At the ML-HSE06 level, monoclinic SnCaTeO<sub>6</sub> [C2, #5] shows a predicted VBM–CBM gap of 4.51 eV.
According to ML-HSE06, monoclinic CaCs<sub>2</sub>Br<sub>3</sub>Cl [C2/c, #15] has a predicted VBM–CBM gap of 5.79 eV.